| Crystal | Space group | Method | Estimated band gap [eV] |
|---|---|---|---|
| orthorhombic Ca4AsCl5 | Cmmm | ML-r2SCAN | 2.26 |
| TaV2C3 | P-62m | ML-r2SCAN | 0.00 |
| triclinic Ca4LaSn5RhO17 | P-1 | ML-r2SCAN | 1.79 |
| MnV7Ni11Pt14 | R3 | ML-r2SCAN | 0.00 |
| orthorhombic Ta13W3 | Amm2 | ML-r2SCAN+rVV10 | 0.00 |
| Cu3Zn2O5 | P2/m | ML-r2SCAN | 0.52 |
| MgTa2TiNbN6 | P-31c | ML-r2SCAN | 0.00 |
| Y2Pt4Ga3Al | P-4m2 | ML-r2SCAN | 0.00 |
| orthorhombic TaSi4Ni12P7 | Pnma | ML-r2SCAN+rVV10 | 0.00 |
| cubic NaRuAlH6 | F-43m | ML-r2SCAN | 2.81 |
| tetragonal Sc2InAl8 | P4/mmm | ML-r2SCAN | 0.00 |
| CuCSO3F3 | R-3 | ML-r2SCAN+rVV10 | 2.07 |